Properties predicted by machine learning for materials that may not exist (not calculations).

When Cl1 Co1 Mn1 Ni2 in P4/mmm is calculated with ML-r2SCAN, the elastic constant C13 is 49 GPa.

We ran ML-r2SCAN on N6 Rh1 V5 W4 Zn3 in I4/mmm and found that its elastic constant C13 is 144 GPa.

When La1 Mg3 Mn4 O12 in Pm is calculated with ML-r2SCAN+U, the elastic constant C13 is 128 GPa.

We ran ML-r2SCAN on YPt6In in P4/mmm and found that its elastic constant C13 is 171 GPa.

We ran ML-r2SCAN on Co2 Si1 Sn1 Sr1 in I4mm and found that its elastic constant C13 is 47 GPa.

When In1 V1 Zr2 in P4/mmm is calculated with ML-r2SCAN, the elastic constant C13 is 85 GPa.

We ran ML-r2SCAN on In5 Mg4 Mn2 in P6/mmm and found that its elastic constant C13 is 31 GPa.

When ordered Na0.5Li0.5C6 in Immm is calculated with ML-r2SCAN, the elastic constant C13 is 9 GPa.